These calculated values have been blurred a little, so none is exact

| Crystal | Space group | Case | Theory | Remark | Result |
|---|---|---|---|---|---|
| diamond cubic Si | Fd-3m | Sb on Si's site next to a vacancy of Si | approximate HSE06 | - | thermodynamic charge transition level (0/-1) from the valence band 1.05 eV |
| wurtzite AlN | - | B_Al-Si_Al complex | approximate HSE06 | - | transition level above valence band (0/-1) 5.4 eV |
| hexagonal GaN | - | complex of substitutional aluminum on the gallium sublattice and an extra, interstitial nitrogen atom | approximate HSE06 | - | +1/0 charge-state transition energy above the VBM 2.29 eV |
| HfZrO4 | Pc | complex of a Mg atom occupying a Hf site and a Ta_Hf substitution, an ordered alloy | approximate HSE06 | some electrons of Mg_Hf–Ta_Hf(-5) may be the host's own; Mg_Hf–Ta_Hf(-5) may not be converged | transition level above valence band (-2/-5) 5.01 eV |
| 3C-SiC | F-43m | B in place of one C atom paired with a B_Si substitution | approximate HSE06 | - | ε(0/-1) − E_V 1.27 eV |
| monoclinic HfO2 | - | nearest-neighbor pair of Zr in place of one Hf atom and S on the O site | approximate HSE06 | S_O–Zr_Hf(+6) has rearranged away from the named sites; S_O–Zr_Hf(+6) may not be converged | transition level above valence band (+6/+4) 0.92 eV |
| cubic Y2O3 | Ia-3 | missing Y atom beside a Zr atom occupying an Y site | approximate HSE06 | the host may rearrange around Zr_Y–v_Y(+2); the host may rearrange around Zr_Y–v_Y(+1) | +2/+1 thermodynamic level (from VBM) 0.73 eV |
| alpha-Al2O3 | R-3c | substitutional C on the O site and the Si_Al substitutional defect on neighbouring sites | approximate HSE06 | - | ε(+1/0) − E_V 2.9 eV |
| hexagonal La2O3 | - | one Sr atom in place of a host La atom paired with the N-on-O substitution at nearest-neighbour distance | approximate HSE06 | the host may rearrange around N_O–Sr_La(+1) | transition level above valence band (+1/-1) 2.31 eV |
| rutile SnO2 | - | complex of indium substituting for tin and niobium on the tin site | approximate HSE06 | - | +1/0 level, VBM-referenced 0.55 eV |
| monoclinic ZrO2 | P21/c | calcium in place of one zirconium atom paired with germanium replacing a zirconium atom | approximate HSE06 | - | thermodynamic charge transition level (-2/-4) from the valence band 4.4 eV |
| β-Ga2O3 | - | V_Ga-V_O complex | approximate HSE06 | v_Ga–v_O can rearrange into a lower defect | 0/-1 thermodynamic level (from VBM) 1.31 eV |
| α-quartz SiO2 | - | Mg on Si's site next to S on O's site | approximate HSE06 | - | location of ε(-1/-2) above the valence band edge 4.61 eV |
| bixbyite In2O3 | - | 1NN complex of C on the O sublattice with one Zr atom in place of a host In atom | approximate HSE06 | at or just beyond a band edge in HSE06 | energy of the 0/-1 transition above the valence band top 3.14 eV |
| BN | F-43m | complex of a C_N substitution and a V_B vacancy | approximate HSE06 | C_N–v_B(+1) can rearrange into a lower defect; C_N–v_B can rearrange into a lower defect | ε(+1/0) above the valence band maximum 0.42 eV |